Estimated by a model fitted to DFT

Calculations on Sc at a site normally held by Hf paired with a single Be interstitial at nearest-neighbour distance in Hf0.5Zr0.5O2 in hafnia's polar orthorhombic form, with Hf and Zr in alternate (001) planes with ML-predicted HSE06 yield a reaction energy gain for Sc_Hf(-1) + Be_i(0) → Sc_Hf–Be_i(-1) of 0.2 eV.
With surrogate HSE06, we obtain for a Na interstitial beside S substituting for C in diamond (C) (remark: shallow levels aren't counted) a transition level above valence band (0/-1) of 4.83 eV.
Calculations on the C_P-V_P pair in the 0 charge state in InP (zinc-blende) with ML-HSE06 yield an energy barrier for diffusion (excluding formation) of 2.19 eV.
With surrogate HSE06, we obtain for the first-neighbour pair formed by substitutional Zr on the Hf site and the I_O substitutional defect in monoclinic HfO2 (remark: shallow levels aren't counted) a ε(+5/+3) − E_V of 0.45 eV.
Calculations on an iron atom at an interstitial site paired with a Ni_i interstitial in diamond cubic Si with surrogate HSE06 yield a binding energy (positive if they attract) (Fe_i(+1) + Ni_i(0) → Fe_i–Ni_i(+1)) of 0.18 eV.
With ML-predicted HSE06, we obtain for a complex of copper on the gallium site and a germanium atom occupying a gallium site in zinc-blende GaAs a binding energy (positive if they attract) (between neutral defects) of 1.52 eV.
Calculations on Be migration by the interstitial mechanism in CdTe (space group F-43m) (zinc-blende, charge +2) with ML-r2SCAN yield a migration enthalpy of 0.72 eV.
Calculations on the Al_Ge-V_Ge pair in zinc-blende SiGe (space group F-43m) (an ordered alloy) with ML-predicted HSE06 (remark: shallow levels aren't counted) yield a ε(0/-1) above the valence band maximum of 0.23 eV.
Calculations on La on In's site next to Ta on In's site in cubic In2O3 with estimated HSE06 yield a binding energy (positive if they attract) (between neutral defects) of 0.18 eV.
Calculations on Ag interstitial carrying total charge +2 in β-Ga2O3 with ML-estimated HSE06 yield a long-range migration barrier of 0.33 eV.
With estimated HSE06, we obtain for the 1NN complex of one Ga atom in place of a host Y atom with Be substituting for Y in cubic Y2O3 (remark: shallow levels aren't counted) a thermodynamic charge transition level (+1/0) from the valence band of 1.26 eV.
Calculations on the Mo_Al-Y_Al complex in alpha-Al2O3 with estimated HSE06 yield a fixed-charge binding energy for Mo_Al(+2) + Y_Al(0) → Mo_Al–Y_Al(+2) of 0.18 eV.
With surrogate HSE06, we obtain for Mo on Ga's site next to Si on N's site in wurtzite GaN (remark: shallow levels aren't counted) a +3/+2 level relative to the VBM of 0.03 eV.
With surrogate HSE06, we obtain for a single F interstitial with Sn occupying one La site as its nearest neighbour in rhombohedral perovskite LaAlO3 a binding energy when E_F lies at mid-gap of 0.55 eV.
Calculations on the first-neighbour pair formed by the Cl_O substitutional defect and substitutional Hf on the Ge site in quartz-type GeO2 with ML-predicted HSE06 yield a fixed-charge binding energy (q = +1) of 0.15 eV.
With ML-estimated HSE06, we obtain for the first-neighbour pair formed by the Zn monovacancy and the C interstitial in wurtzite ZnO a binding energy, neutral complex from neutral partners of 5.45 eV.
Calculations on the +4 state of C atom at an interstitial site in zircon, ZrSiO4 with ML-estimated HSE06 yield a kinetic barrier to long-range diffusion of 1.87 eV.
With ML-estimated HSE06, we obtain for Mg on B's site next to interstitial Na in c-BAs a binding energy (Fermi level at mid-gap) of 0.81 eV.
With estimated r2SCAN, we obtain for mobile interstitial Ti with charge +2 in SiC (space group F-43m) (3C) a rate-limiting migration barrier of 2.68 eV.
With ML-estimated HSE06, we obtain for one Ge atom in place of a host Zr atom and substitutional Si on the Zr site on neighbouring sites in baddeleyite (ZrO2) (remark: shallow levels aren't counted) a transition level above valence band (0/-2) of 3.73 eV.
With estimated HSE06, we obtain for the 1NN complex of Te substituting for Sb with the Sr-on-Ga substitution in zinc-blende GaSb (space group F-43m) a Fermi-level-dependent binding energy at mid-gap of 0.55 eV.
Calculations on mobile interstitial P, q = -1 in zinc-blende ZnTe with ML-predicted HSE06 yield an energy barrier for diffusion (excluding formation) of 0.71 eV.
With estimated r2SCAN, we obtain for the interstitial Br atom with charge -1 in YF3 (orthorhombic) a kinetic barrier to long-range diffusion of 0.85 eV.
Calculations on a vacancy of Mo next to interstitial Mn in 2H-MoS2 (space group P63/mmc) with ML-HSE06 yield a pair binding energy for a Fermi level at the valence band's top of 2.18 eV.
Calculations on one P atom in place of a host Zn atom and Ga occupying one Zn site side by side in crystalline InGaZnO4, with Ga and Zn ordered in rows with estimated HSE06 yield a charge-neutral pair binding energy of -0.21 eV.
With ML-estimated HSE06, we obtain for interstitial Cd diffusion in Si2N2O (space group Cmc21) (orthorhombic, charge +2) a diffusion barrier of 0.73 eV.
With ML-estimated HSE06, we obtain for S substituting for O paired with the P_Sn substitutional defect at nearest-neighbour distance in rutile SnO2 (space group P42/mnm) a neutral complex dissociation energy of 0.56 eV.
Calculations on N on the F sublattice and Mg at a site normally held by Ca on neighbouring sites in cubic CaF2 with ML-predicted HSE06 (remark: shallow levels aren't counted) yield a (+1/0) level measured from the valence band maximum of 3.23 eV.
With ML-estimated HSE06, we obtain for the +2 state of interstitial Mn atoms in zinc-blende GaP a migration enthalpy of 0.85 eV.
With surrogate HSE06, we obtain for the first-neighbour pair formed by Te occupying one O site and substitutional S on the O site in alpha-quartz SiO2 a neutral complex dissociation energy of 0.39 eV.
Calculations on substitutional Li on the Si sublattice next to a missing Si atom in beta-Si3N4 with surrogate HSE06 (remark: shallow levels aren't counted) yield a (-1/-2) level measured from the valence band maximum of 2.02 eV.
Calculations on Fe substituting for La immediately neighbouring a vacancy on the La sublattice in hexagonal La2O3 (space group P-3m1) with ML-HSE06 (remark: shallow levels aren't counted) yield a transition level above valence band (-1/-3) of 1.69 eV.